# Predictions of a model fitted to DFT for possibly hypothetical materials

We ran ML-r2SCAN on trigonal Ga3Rb2Na3K4F18 (P-3m1) and found that its modulus of elasticity in shear is 24 GPa.

We ran ML-r2SCAN on the interface between HfSi2 and c-BN(001) and found that its areal energy density of the interface is 2.5 J m-2.